# ML estimates for real and hypothetical materials (not simulated directly)

ML-r2SCAN on a learned potential's paths run on Fe9Sn (I4/m), migration of the Fe interstitial, path: the easiest finished: activation energy for migration = 0.22 eV
ML-r2SCAN on a learned potential's paths run on Pa3AsN4 (P4/mmm), Pa vacancy diffusion, ion charge: 2, path: the easiest finished: activation energy for migration = 2.96 eV
ML-HSE06 on a learned potential's paths run on AgScTe2 (I-42d), migration of the Ag interstitial, ion charge: 1, path: the easiest finished: activation energy for migration = 0.14 eV
ML-r2SCAN on a learned potential's paths run on CoScTe (Cmcm), Co vacancy diffusion, path: the easiest finished: activation energy for migration = 1.45 eV
ML-r2SCAN on a learned potential's paths run on Be3N2 (Ia-3), Be migration by the vacancy mechanism, charge: 2, path: the easiest finished: activation energy for migration = 1.08 eV
ML-HSE06 on a learned potential's paths run on CdGa4P4Se (R3m), Cd vacancy diffusion, ion charge: 2, path: the easiest finished: activation energy for migration = 0.72 eV
ML-HSE06 on a learned potential's paths run on AgAlS2 (I-42d), Ag vacancy diffusion, ion charge: 1, path: the easiest finished: activation energy for migration = 0.49 eV
ML-r2SCAN on a learned potential's paths run on AgGaO2 (R-3m), Ag migration by the interstitial mechanism, charge: 1, path: the easiest finished: activation energy for migration = 0.01 eV
ML-HSE06 on a learned potential's paths run on VNiAsO6 (R-3), Ni vacancy diffusion, ion charge: 2, path: the easiest finished: activation energy for migration = 1.99 eV
ML-HSE06 on a learned potential's paths run on chalcopyrite MgGeP2, Mg vacancy diffusion, ion charge: 2, path: the easiest finished: activation energy for migration = 0.64 eV
ML-HSE06 on a learned potential's paths run on chalcopyrite Ga0.5Al0.5N, migration of the Al interstitial, ion charge: 3, path: the easiest finished: activation energy for migration = 1.99 eV
ML-HSE06 on a learned potential's paths run on HgGa4As4Se (R3m), migration of the Hg interstitial, ion charge: 2, path: the easiest finished: activation energy for migration = 0.43 eV